Machine-learning estimates, not calculations

wurtzite GaN, B on Ga's site next to B on Ga's site by estimated HSE06 => binding energy in the neutral charge state -0.05 eV